Estimates for ideal, clean interfaces

ML-predicted r2SCAN+rVV10 predicts that P63/mmc Os(0001) on P21/m PbTi3O7(001) (remark: this method failed a lab check: work of separation) has an interface separation energy of 1.7 J/m2.

ML-predicted r2SCAN+rVV10 gives F-43m InP(110) on Fm-3m LaP(100) an interface separation energy of 0.8 J/m2.

ML-predicted r2SCAN+rVV10 gives Bi2GeO5(100) [Cmc21] on Cs2TeBr6(100) [Fm-3m] an interface separation energy of 0.3 J/m2.

ML-predicted r2SCAN+rVV10 predicts that Ag2SO4(111) [Fddd] on Th3N4(0001) [R-3m] has an interface separation energy of 1.4 J/m2.

ML-predicted r2SCAN+rVV10 predicts that Pnma Ru2Si(100) on Fd-3m ZrW2(100) has an interface separation energy of 6.1 J/m2.

ML-predicted r2SCAN+rVV10 gives Pnma NaMgF3(010) on R-3m MgCN2(01-12) an interface separation energy of 0.8 J/m2.

ML-predicted r2SCAN+rVV10 predicts that HfO2(110) [Fm-3m] on BaBiO3(111) [C2/m] has an interface separation energy of 2.1 J/m2.

ML-predicted r2SCAN+rVV10 gives Gd3NbO7(100) [Cmcm] on Cs2PbCl6(110) [Fm-3m] an interface separation energy of 1.6 J/m2.